Output of a DFT surrogate for real and hypothetical materials (not simulated directly):

Hf2ZrZnNi2 (#148) by ML-r2SCAN -> plasma frequency 2.31 eV
Sc4GaO3 (Cmmm) by ML-r2SCAN+rVV10 -> plasma frequency 3.38 eV
Nb2LaInC (#139) by ML-r2SCAN -> plasma frequency 2.59 eV
Sc3Ag9Zn2 (#71) by ML-r2SCAN -> plasma frequency 4.08 eV
CaLaTl2 (#225) by ML-r2SCAN -> plasma frequency 4.72 eV
Ba2ZnBi5 (#107) by ML-r2SCAN+rVV10 -> plasma frequency 4.40 eV
Mg4ZnInGa4 (P-3) by ML-r2SCAN -> plasma frequency 5.85 eV
Sr2Au3In4Si (#115) by ML-r2SCAN -> plasma frequency 4.66 eV
Au2BiTe (#166) by ML-r2SCAN -> plasma frequency 8.04 eV
Fe7Zn (#225) by ML-r2SCAN -> plasma frequency 5.60 eV
ZrNb2Co9 (#69) by ML-r2SCAN -> plasma frequency 2.57 eV
Fe2Ga9 (#14) by ML-r2SCAN -> plasma frequency 2.14 eV
BaSn2 (#164) by ML-r2SCAN -> plasma frequency 1.09 eV
In2Ir9Ni (#123) by ML-r2SCAN -> plasma frequency 4.03 eV
CaGa (Pmmn) by ML-r2SCAN -> plasma frequency 2.89 eV
Al2Cu10SiGeRu2 (Pbam) by ML-r2SCAN -> plasma frequency 4.03 eV
In11Pd7Rh6Au (#149) by ML-r2SCAN -> plasma frequency 4.50 eV
Ba14SrMg (#38) by ML-r2SCAN -> plasma frequency 1.09 eV
LiCu2 (Immm) by ML-r2SCAN -> plasma frequency 7.50 eV
Ir8PtCu2 (#12) by ML-r2SCAN -> plasma frequency 3.72 eV
Zr3Fe2Co2Pd3Rh3 (#12) by ML-r2SCAN -> plasma frequency 3.03 eV
LuFe2SiC (#63) by ML-r2SCAN -> plasma frequency 2.23 eV
U3Sn2Sb2Au3 (#7) by ML-r2SCAN -> plasma frequency 1.60 eV
La9Cu6Sn3Pd17Rh (#12) by ML-r2SCAN -> plasma frequency 2.53 eV
Nd4Ni6Al23 (C2/m) by ML-r2SCAN -> plasma frequency 2.84 eV
O2SrCaPd (#123) by ML-r2SCAN -> plasma frequency 1.77 eV
Sc4BS3 (#65) by ML-r2SCAN -> plasma frequency 3.60 eV
Sc5TiZn6 (#65) by ML-r2SCAN -> plasma frequency 3.04 eV
LaCuGe2 (#63) by ML-r2SCAN -> plasma frequency 3.55 eV
Sc3Cu5Ni2Ag (Pm) by ML-r2SCAN, from the Fermi surface -> ⟨ħω_p⟩ 3.77 eV
Ca2LaIr2 (#71) by ML-r2SCAN -> plasma frequency 3.55 eV
Ta2MoN5 (P21/c) by ML-r2SCAN -> plasma frequency 1.74 eV